Properties predicted by machine learning for materials that may not exist

Calculations on Na3Co2BO6 [C2/m] with ML-r2SCAN+U yield a theoretical density of 4.49 g/cc. Calculations on ordered Si0.5Ge0.5Se2 [P321] with ML-r2SCAN+rVV10 yield a theoretical density of 4.27 g/cc.